In0.1875Ga0.8125As0.1875Sb0.8125/AlSb interface on a (110) GaSb substrate / ML-HSE06 + spin-orbit coupling (remark: this method failed a lab check) / electron barrier from the first layer into the second: 0.73 eV
Al0.3125Ga0.6875As/CdS0.75Se0.25 on InP(110) / ML-HSE06 + spin-orbit coupling (remark: this method failed a lab check) / electron barrier from the first layer into the second: -0.36 eV
ZnCdSe (Zn fraction 0.8125)/Ge interface on a (110) Si0.25Ge0.75 substrate / ML-HSE06 + spin-orbit coupling (remark: this method failed a lab check) / electron barrier from the first layer into the second: 0.07 eV
AlGaN (Al fraction 0.125)/In0.25Al0.3125Ga0.4375N interface on a (0001) Al0.25Ga0.75N substrate / ML-HSE06 + spin-orbit coupling (remark: this method failed a lab check) / electron barrier from the first layer into the second: -0.48 eV
In0.5625Al0.4375As0.3125P0.6875/In0.125Ga0.875As0.125Sb0.875 interface on a (001) InAs substrate / ML-HSE06 + spin-orbit coupling (remark: this method failed a lab check) / electron barrier from the first layer into the second: -0.06 eV
GaPSb (Sb fraction 0.625)/ZnCdS (Zn fraction 0.625) interface on a (001) GaAs substrate / ML-HSE06 + spin-orbit coupling (remark: this method failed a lab check) / electron barrier from the first layer into the second: -0.35 eV
In0.625Al0.1875Ga0.1875As/In0.125Ga0.875As0.75P0.25 interface on a (110) Ge substrate / ML-HSE06 + spin-orbit coupling (remark: this method failed a lab check) / electron barrier from the first layer into the second: 0.21 eV
Al0.25Ga0.75As/In0.0625Al0.125Ga0.8125P on AlAs(001) / ML-HSE06 + spin-orbit coupling (remark: this method failed a lab check) / electron barrier from the first layer into the second: -0.11 eV
In0.1875Al0.0625Ga0.75As/AlGaAs (Al fraction 0.375) interface on a (001) Ge substrate / ML-HSE06 + spin-orbit coupling (remark: this method failed a lab check) / electron barrier from the first layer into the second: 0.42 eV
MgS0.625Te0.375/AlAs on GaSb(001) / ML-HSE06 + spin-orbit coupling (remark: this method failed a lab check) / electron barrier from the first layer into the second: -0.54 eV
GaAs0.5625P0.3125Sb0.125/Ge interface on a (110) Ge substrate / ML-HSE06 + spin-orbit coupling (remark: this method failed a lab check) / electron barrier from the first layer into the second: -0.13 eV
InGaAs (In fraction 0.1875)/In0.5625Al0.125Ga0.3125As0.5P0.5 interface on a (001) GaAs substrate / ML-HSE06 + spin-orbit coupling (remark: this method failed a lab check) / electron barrier from the first layer into the second: 0.13 eV
InAs/Al0.4375Ga0.5625As0.9375Sb0.0625 interface on a (001) InP substrate / ML-HSE06 + spin-orbit coupling (remark: this method failed a lab check) / electron barrier from the first layer into the second: 0.79 eV
In0.5Al0.5As0.4375P0.5625/AlAs0.5625Sb0.4375 on GaSb(001) / ML-HSE06 + spin-orbit coupling (remark: this method failed a lab check) / electron barrier from the first layer into the second: 0.20 eV
SiGe (Ge fraction 0.59375)/SiGe (Ge fraction 0.96875) interface on a (001) Si substrate / ML-HSE06 + spin-orbit coupling (remark: this method failed a lab check) / electron barrier from the first layer into the second: 0.17 eV
ZnCdSe (Zn fraction 0.3125)/InAsP (P fraction 0.375) interface on a (001) In0.625Al0.375As substrate / ML-HSE06 + spin-orbit coupling (remark: this method failed a lab check) / electron barrier from the first layer into the second: -0.16 eV
In0.0625Al0.375Ga0.5625As/AlGaAs (Al fraction 0.875) interface on a (001) GaAs substrate / ML-HSE06 + spin-orbit coupling (remark: this method failed a lab check) / electron barrier from the first layer into the second: -0.10 eV
InAlP (In fraction 0.8125)/AlGaAs (Al fraction 0.3125) interface on a (001) GaAs substrate / ML-HSE06 + spin-orbit coupling (remark: this method failed a lab check) / electron barrier from the first layer into the second: 0.14 eV
Al0.375Ga0.625P/Al0.9375Ga0.0625P on In0.0625Al0.9375P(001) / ML-HSE06 + spin-orbit coupling (remark: this method failed a lab check) / electron barrier from the first layer into the second: -0.31 eV
Si/Si0.21875Ge0.6875Sn0.09375 interface on a (001) Si0.25Ge0.75 substrate / ML-HSE06 + spin-orbit coupling (remark: this method failed a lab check) / electron barrier from the first layer into the second: 0.69 eV
CdS0.4375Se0.3125Te0.25/InAsP (P fraction 0.3125) interface on a (001) GaAs0.375Sb0.625 substrate / ML-HSE06 + spin-orbit coupling (remark: this method failed a lab check) / electron barrier from the first layer into the second: -0.17 eV
Hg0.6875Zn0.3125S0.1875Se0.8125/Cd0.375Mg0.625Se0.8125Te0.1875 interface on a (110) InP substrate / ML-HSE06 + spin-orbit coupling (remark: this method failed a lab check) / electron barrier from the first layer into the second: 1.33 eV
InGaP (In fraction 0.625)/GaAs interface on a (001) GaAs0.8125P0.1875 substrate / ML-HSE06 + spin-orbit coupling (remark: this method failed a lab check) / electron barrier from the first layer into the second: 0.00 eV
SiGe (Ge fraction 0.3125)/GaSb interface on a (001) Si0.75Ge0.25 substrate / ML-HSE06 + spin-orbit coupling (remark: this method failed a lab check) / electron barrier from the first layer into the second: 0.18 eV